The following values are all machine-learning estimates of the named functional's results, rather than calculations or measurements. Some random noise has been added.

The ML-r2SCAN+rVV10 prediction for the interfacial work of separation of the interface between Mo(110) and rock salt-type NaCl(110) containing 9.1e14 B atoms per square centimetre (remark: this method failed a lab check: a work of adhesion's change between two substrates) is 0.6 J/m2.
In this work, the relaxed film-substrate work of separation for the Cu(111)/TaN-ended ε-TaN-type TaN(11-21) stack with F at a dose of 1.1e15 cm^-2 between the layers (remark: this method has passed no lab check, and failed one on pairs that react) at the ML-r2SCAN+rVV10 level is 0.4 J/m2.
This section concerns an overlayer of Ni(111) on zircon-type ZrSiO4(101) with 3.4 atoms/nm² of F at the buried interface (remark: not checked against measurements), whose film-substrate work of separation (including relaxation, with the impurity remaining on the surface where it is more stable) in ML-r2SCAN is about 0.8 J/m².
[ML-r2SCAN+rVV10] The relaxed work of separation (impurity left on the energetically preferred surface) for the interface between Ru(0001) and C-ended W2C(110) (ζ-Fe2N structure) containing N at 4.2 atoms per nm² (remark: this method has passed no lab check, and failed one on pairs that react) is 3.3 J/m2.
